# Learned estimates of DFT results for possibly hypothetical materials (not first-principles results)

Compound & Symmetry & Case & Method & Remark & Result \\
\hline
Sr$_{6}$Sc$_{2}$Ga$_{4}$O$_{15}$ & C2 & (001) face, from the bulk band edges & ML-r²SCAN & - & ionization potential 4.86 eV \\
LaSnAl & Pnma & - & ML-r²SCAN & - & estimated band gap 0.00 eV \\
Ca6Ga2H & P21/c & (102) surface & ML-r²SCAN & - & work function 2.90 eV \\
hexagonal AlB$_{2}$(10$\bar{1}$2)/tetragonal Sr$_{3}$SiO$_{5}$(101) & - & - & ML-r2SCAN+rVV10 & this method failed a lab check & work of separation 1.78 J/m² \\